Estimated by a model fitted to DFT

diamond-cubic Ge [Fd-3m], interstitial Be adjacent to interstitial F; estimated hybrid DFT (HSE06); E_bind for neutral pair from neutral constituents (positive = bound) 1.09 eV
monoclinic Ga2O3, Ge replacing Ga adjacent to interstitial Cu; ML-hybrid DFT (HSE06); E_bind for Ge_Ga (q = +1) + Cu_i (q = +2) ⇌ (Ge_Ga-Cu_i) (q = +3) (positive = bound) -0.79 eV